Surrogate-model predictions:

Calculations on BaCoTeO6 in C2 with ML-r²SCAN+U (remark: without LO-TO splitting) yield a top optical phonon of 694 cm⁻¹.
Calculations on Gd₃Na₅Sb₂O₁₀ in C2/m with ML-r²SCAN+U (remark: without LO-TO splitting) yield a top optical phonon of 617 cm⁻¹.
With ML-r²SCAN+U, we obtain for Lu2Ni2O7 in Fd-3m (remark: without LO-TO splitting) a top optical phonon of 677 cm⁻¹.
Calculations on GaMnSe₃ in C2/m with ML-r²SCAN+rVV10 (remark: without LO-TO splitting) yield a top optical phonon of 285 cm⁻¹.
With ML-r²SCAN+rVV10, we obtain for Fe(C3H6O)2(VCN)2 in P-1 (remark: without LO-TO splitting) a top optical phonon of 3177 cm⁻¹.
With ML-r²SCANh, we obtain for Ca5Al2As6 in Pbam (remark: without LO-TO splitting) a top optical phonon of 369 cm⁻¹.
Calculations on SnCuAg₂S₄ in I4̄ with ML-r²SCAN (remark: without LO-TO splitting) yield a top optical phonon of 331 cm⁻¹.
Calculations on VSrCsS₄ in P2₁/m with ML-r²SCAN+rVV10 (remark: without LO-TO splitting) yield a top optical phonon of 499 cm⁻¹.
Calculations on CsBr in Pm-3m with ML-r²SCAN+rVV10 (remark: without LO-TO splitting) yield a top optical phonon of 105 cm⁻¹.
With ML-r²SCAN+rVV10, we obtain for ScCeLa₂Rb₄S₈ in Cmm2 (remark: without LO-TO splitting) a top optical phonon of 308 cm⁻¹.
Calculations on MnFeMoF10 in R-3 with ML-r²SCAN+U (remark: without LO-TO splitting) yield a top optical phonon of 637 cm⁻¹.
Calculations on MoBaOCl₄ in Pbcm with ML-r²SCAN+U (remark: without LO-TO splitting) yield a top optical phonon of 776 cm⁻¹.